Compound & Symmetry & Theory & Remark & Result \\
\hline
Ni2NbZnN2 & P-3m1 & ML-DFT (r2SCAN) & - & formation energy from the elements -0.4 eV atom⁻¹ \\
Y0.5La0.5ScO3/KTaO3 on Ba0.5Sr0.5Zr0.75Hf0.25O3(001) & - & an ML model of a dielectric-dependent hybrid+SOC & this method failed a lab check & conduction band discontinuity ΔEc (positive if higher in KTaO3) -2.3 eV \\